ML estimates for known or invented materials.

CaAsSe3 (space group P1) by ML-r²SCAN+rVV10 → estimated minimum direct band gap 1.45 eV
Au(001) on VN(110) (rock salt structure) by ML-r²SCAN+rVV10 (remark: this method failed a lab check) → wetting angle 54 °